Estimated by a model fitted to DFT

Within ML-predicted r2SCAN, I hopping via vacancies in SiC (space group F-43m) (3C, on Si's site, paired with a vacancy of Si, charge +2) is found to have a migration barrier of 5.69 eV.
Within surrogate HSE06, substitutional W on the Hf sublattice paired with a Li interstitial in polar orthorhombic HfO2 is found to have a binding energy, neutral complex from neutral partners of 1.25 eV.